# Approximate values from a learned model for possibly hypothetical materials (not simulated directly)

ML-r²SCAN run on a-SiYOxNy (Si:Y = 63:37, O:N = 77:23) (remark: a learned potential made the glass) finished: energy of formation = -2.78 eV per atom
ML-GGA-PBEsol run on Bi₂CuPd₉ in No. 123, (212) face finished: E_vac − E_F = 4.71 eV